ML-r2SCAN+rVV10 shifted to the HSE06 gap gives BaSrZn₂Se₄ [P2/m, monoclinic] a maximum theoretical PV efficiency for a 0.5-micrometer-thick absorber (direct absorption only) of 7.2 %. ML-DFT-r2SCAN predicts that Gd₆Si₁₅N₂₆ [P2₁/c, monoclinic] (at 300 K) has a κph with boundary scattering for 100 nm grains of 2.37 W/m-K. ML-DFT-r2SCAN predicts that Cs6TeO6 [R-3] has an electron effective mass in the ab plane of 0.46 m₀. ML-DFT-r2SCAN predicts that La₄Ni₃Pt [Pmm2, orthorhombic] has a C12 of 53 GPa.